Estimates for ideal, clean interfaces

formula	functional	remark	work of separation [J/m²]
RuAl(110)/Ti-terminated Mn5Si3-structured Ti5Si3(10−11) interface	ML-predicted r2SCAN+rVV10	this method has passed no lab check, and failed one on pairs that react	4.1
NaCl-type InTe(110)/cubic ZrO2(110)	ML-predicted r2SCAN+rVV10	this method failed a lab check: work of separation	0.9
monoclinic TaTe2(20-1)/cubic KHgF3(110)	ML-predicted r2SCAN+rVV10	this method failed a lab check: work of separation	0.4
P213 RhSi(111) on P63/mmc La(0001)	ML-predicted r2SCAN+rVV10	-	3.8
hexagonal AuSn(10-11)/trigonal Sb2Te(0001)	ML-predicted r2SCAN+rVV10	-	0.7
monoclinic Sb2AsS2(20-1)/orthorhombic CaNb2O4(010)	ML-predicted r2SCAN+rVV10	-	0.9
P4132 Nb3Al2C(100) on P-421m BaS3(001)	ML-predicted r2SCAN+rVV10	this method failed a lab check: work of separation	3
face-centered cubic Au(100)/α-Zn2SiO4(11-20)	ML-predicted r2SCAN+rVV10	this method failed a lab check: work of separation	1.1
hexagonal MoN(10-10)/rhombohedral LaCuO2(01-12)	ML-predicted r2SCAN+rVV10	this method failed a lab check: work of separation	1.4
hexagonal Zr5Si3(10-10)/cubic MgTe2(110)	ML-predicted r2SCAN+rVV10	this method failed a lab check: work of separation	2.4
P63/mmc Hf(0001) on Fd-3m YIr2(100)	ML-predicted r2SCAN+rVV10	-	4.7
P4/mmm NbIr(101) on Fm-3m ThGe(100)	ML-predicted r2SCAN+rVV10	-	3
hexagonal LaCu2(0001)/monoclinic Ir4Si5(10-1)	ML-predicted r2SCAN+rVV10	-	3
matlockite-type BaHBr(001)/trirutile MgSb2O6(001)	ML-predicted r2SCAN+rVV10	-	0.8
cubic TbHg(100)/hexagonal Ti2InN(0001)	ML-predicted r2SCAN+rVV10	-	3.3
I4/mcm Hf2Si(001) on I41/amd Mg2NF(001)	ML-predicted r2SCAN+rVV10	this method failed a lab check: work of separation	2.1
rutile-type RuO2(110)/tetragonal TaP(103)	ML-predicted r2SCAN+rVV10	-	1.8
fcc Cu(111)/cubic LiI(100)	ML-predicted r2SCAN+rVV10	this method failed a lab check: work of separation	0.5
Pd(001)/litharge-structured PbO(001) interface	ML-predicted r2SCAN+rVV10	this method failed a lab check: a work of adhesion's change between two substrates	1.4
tetragonal MoB(001)/cubic Cu3NbS4(100)	ML-predicted r2SCAN+rVV10	this method failed a lab check: work of separation	1.1
P6/mmm ScB2(10-11) on Fm-3m CaSe(100)	ML-predicted r2SCAN+rVV10	this method failed a lab check: work of separation	0.8
hexagonal HfB2(11-20)/t-HfO2(001)	ML-predicted r2SCAN+rVV10	this method failed a lab check: work of separation	2.3
Im-3m Li(100) on P-3m1 CaZn2P2(0001)	ML-predicted r2SCAN+rVV10	this method failed a lab check: work of separation	1.4
Ce(111) on La2O3(0001) (A-type sesquioxide structure)	ML-predicted r2SCAN+rVV10	this method failed a lab check: a work of adhesion's change between two substrates	1.3